Learned estimates of DFT results for known or invented materials (not simulated directly).

We ran ML-r²SCAN on Tc in Cu at 550 K and found that its GB segregation free energy is -0.30 eV.
When the (010) surface of Cu3HfO5 (space group Cm) is calculated with ML-r²SCAN, the surface energy is 1.15 J/m2.
When Ge-Se-Ga-Si glass (33 at.% Se, 12 at.% Ga and 8 at.% Si, balance Ge) is calculated with an ML model of a learned potential, the mass per unit volume is 4.62 g/cm3.
When an Er-on-Zr substitution (ErZr) in ZrS2 (space group P-3m1, trigonal) is calculated with ML-HSE06 (remark: further charges may be stable; 4f levels left out), the E(0/-1) - E_VBM is 0.00 eV.
We ran ML-r²SCAN+rVV10 on ErTe2Se (space group Cmcm, orthorhombic) and found that its Drude plasma energy ħΩ_p is 6.82 eV.
We ran ML-r²SCAN on a Hf3Rh5/Ga2AsP(001) stack and found that its interfacial energy is 0.83 J/m2.
When a bilayer of BiSe2 is calculated with ML-r²SCAN+rVV10 (remark: this method failed a lab check), the W_sep is 0.338 J/m2.
When Ni3ZnO4 (space group Cmmm, orthorhombic) is calculated with ML-r²SCAN, the modulus of rigidity is 97 GPa.